Caption: rhombohedral NaMo₆Te₈ (R-3) unit cell. ML-estimated in-plane lattice constant: 1.175 nm.

Caption: hexagonal Sc₂Ni₁₂As₇ (P-6) unit cell. ML-estimated in-plane lattice constant: 1.018 nm.